Estimated by a model fitted to DFT

4H-SiC [P63mc], Si on C's site next to a vacancy of C by ML-estimated HSE06 → Fermi-level-dependent binding energy at mid-gap 0.93 eV
wurtzite GaN, nearest-neighbor pair of a Be atom at an interstitial site and Ag replacing a Ga atom by estimated HSE06 → binding energy in the neutral charge state 6.75 eV
monoclinic HfO2 [P21/c], B in place of one Hf atom paired with Y in place of one Hf atom by surrogate HSE06 → binding energy (positive if they attract) (B_Hf(+1) + Y_Hf(-1) → B_Hf–Y_Hf(0)) 1.45 eV
silicon, Co_i-Fe_i pair by estimated HSE06 → pair binding energy at total charge +1 0.28 eV
α-Al2O3, Fe_Al substitution beside substitutional F on the O sublattice by ML-predicted HSE06 → binding energy (positive if they attract) (F_O(-1) + Fe_Al(-1) → F_O–Fe_Al(-2)) 1.5 eV
monoclinic ZrO2, single Cl interstitial next to Ca occupying one Zr site by ML-estimated HSE06 → binding energy of the -2 complex 0.6 eV
α-quartz SiO2 [P3221], As_Si-Na_i pair by ML-predicted HSE06 (remark: shallow levels aren't counted) → 0/-2 transition level relative to the CBM (downward) 0.59 eV